film of Sn₀.₈Y₀.₂O₁.₃₈N₀.₃₅ on GaN
functional: ML-r²SCAN with hybrid band edges
remark: a learned potential made the glass; this method failed a lab check
CBO (Sn₀.₈Y₀.₂O₁.₃₈N₀.₃₅ − GaN): -0.71 eV